Approximate values from a learned model for possibly hypothetical materials (not first-principles results):

ML-r2SCAN+rVV10 run on cubic LiF(100) on top of hexagonal BaAgSb(10-12) (remark: this method failed a lab check) finished: work of separation = 0.32 J/m²
ML-r2SCAN+rVV10 run on tetragonal Sn(110) on top of orthorhombic AlInN2(010) [wurtzite (10-10)], coincidence cell 3 (remark: this method failed a lab check) finished: work of separation = 1.76 J/m²
ML-r2SCAN+rVV10 run on cubic ErAs(100) on top of hexagonal CdSe(10-10) (remark: this method failed a lab check) finished: work of separation = 0.65 J/m²
ML-r2SCAN+rVV10 run on tetragonal ZnSnP2(110) on top of rhombohedral Ca2AsI(0001) (remark: this method failed a lab check) finished: work of separation = 0.26 J/m²
ML-r2SCAN+rVV10 run on trigonal SiTe2(10-10) on top of cubic GaAs(111)B (remark: this method failed a lab check) finished: work of separation = 0.93 J/m²
ML-r2SCAN+rVV10 run on SiO2(001) [P41212] on top of rhombohedral MgPdF6(01-12) (remark: this method failed a lab check) finished: work of separation = 1.64 J/m²
ML-r2SCAN+rVV10 run on hexagonal BeO(10-10) on top of orthorhombic CaTiO3(010) (remark: this method failed a lab check) finished: work of separation = 1.43 J/m²
ML-r2SCAN+rVV10 run on rhombohedral Sb2Te2Se(0001) on top of monoclinic Ta2O5(100) (remark: this method failed a lab check) finished: work of separation = 0.31 J/m²
ML-r2SCAN+rVV10 run on rhombohedral MoS2(0001) on top of GeC(110) [F-43m], coincidence cell 3 (remark: this method failed a lab check) finished: work of separation = 0.33 J/m²
ML-r2SCAN+rVV10 run on P-3m1 SnS2(0001) on Fm-3m Cu(100) (remark: this method failed a lab check) finished: work of separation = 1.85 J/m²
ML-r2SCAN+rVV10 run on monoclinic GdTaO4(001) on top of cubic TiC(100) (remark: this method failed a lab check) finished: work of separation = 1.50 J/m²
ML-r2SCAN+rVV10 run on cubic Sr3SnO(100) on top of tetragonal BaSrTi2O6(100) [perovskite (110)] (remark: this method failed a lab check) finished: work of separation = 1.54 J/m²
ML-r2SCAN+rVV10 run on cubic InSb(110) on top of hexagonal MoSe2(0001) (remark: this method failed a lab check) finished: work of separation = 0.23 J/m²
ML-r2SCAN+rVV10 run on tetragonal Sr3Ti2O7(001) on top of tetragonal TiAl(110) (remark: this method failed a lab check) finished: work of separation = 1.64 J/m²
ML-r2SCAN+rVV10 run on tetragonal Mo2N(001) on top of monoclinic CaTiSiO5(100) (remark: this method failed a lab check) finished: work of separation = 1.43 J/m²
ML-r2SCAN+rVV10 run on P42/mnm TiO2(110) on I4/mmm Sr3Ti2O7(001) (remark: this method failed a lab check) finished: work of separation = 0.73 J/m²
ML-r2SCAN+rVV10 run on hexagonal YCo5(10-10) on top of cubic Ni3Si(110) (remark: this method failed a lab check) finished: work of separation = 4.74 J/m²
ML-r2SCAN+rVV10 run on hexagonal Ti5Si3(10-10) on top of hexagonal AlN(11-20) (remark: this method failed a lab check) finished: work of separation = 2.83 J/m²
ML-r2SCAN+rVV10 run on cubic ErSb(100) on top of rhombohedral Ba3P2O8(01-15) (remark: this method failed a lab check) finished: work of separation = 0.80 J/m²
ML-r2SCAN+rVV10 run on cubic Al(111) on top of orthorhombic Ca2Si(100) (remark: this method failed a lab check) finished: work of separation = 1.13 J/m²
ML-r2SCAN+rVV10 run on tetragonal TeO2(101) on top of cubic Cs2ZrCl6(110), coincidence cell 2 (remark: this method failed a lab check) finished: work of separation = 0.23 J/m²
ML-r2SCAN+rVV10 run on tetragonal WSi2(110) on top of tetragonal ZrO2(101) (remark: this method failed a lab check) finished: work of separation = 1.49 J/m²
ML-r2SCAN+rVV10 run on cubic Co2MnSi(111) on top of tetragonal Sr4As2O(101) (remark: this method failed a lab check) finished: work of separation = 1.77 J/m²
ML-r2SCAN+rVV10 run on cubic BaSnO3(110) on top of cubic AlAs(100), coincidence cell 2 (remark: this method failed a lab check) finished: work of separation = 2.02 J/m²